Calculated results with some random noise added

At the approximate HSE06 level, Hf on Ge's site next to a vacancy of Ge in alpha-quartz GeO2 (space group P3121) (remark: Hf_Ge–v_Ge(-4) may not be converged; v_Ge(-4) may not be converged; v_Ge can rearrange into a lower defect) shows a binding energy (positive if they attract) (Hf_Ge(0) + v_Ge(-4) → Hf_Ge–v_Ge(-4)) of 1.52 eV.